Estimates for ideal, clean interfaces

## CaGa2As2(10-14) [R-3m] grown on RbF(100) [Fm-3m]
ML-r²SCAN+rVV10 results
work of separation: 0.5 J/m²

## ZrTe3(001) [P21/m] grown on NiAs(10-10) [P63/mmc]
ML-r²SCAN+rVV10 results
work of separation: 0.4 J/m²

## Cs(111) [Im-3m] grown on YNi2(111) [Fd-3m]
ML-r²SCAN+rVV10 results
work of separation: 0.8 J/m²

## DyH2(111) [Fm-3m] grown on YCo5(10-10) [P6/mmm]
ML-r²SCAN+rVV10 results
work of separation: 2.6 J/m²

## Cu(110) [Fm-3m] grown on FeGa3(101) [P42/mnm]
ML-r²SCAN+rVV10 results
remark: this method failed a lab check: work of separation
work of separation: 3.2 J/m²

## Rb2Se(111) [Fm-3m] grown on Ta3N5(110) [Cmcm]
ML-r²SCAN+rVV10 results
work of separation: 0.6 J/m²

## ZnTe(111)B [F-43m] grown on MgTiO3(0001) [R-3]
ML-r²SCAN+rVV10 results
work of separation: 0.8 J/m²

## I4/mmm OsAl2(001) on Pa-3 ZnSe2(100)
ML-r²SCAN+rVV10 results
work of separation: 2 J/m²